Estimated by a model fitted to DFT

ferroelectric orthorhombic HfO2, extra F atom between lattice sites with Al on the Hf sublattice as its nearest neighbour by ML-HSE06 (remark: shallow levels aren't counted) -> energy of the 0/-2 transition above the valence band top 1.79 eV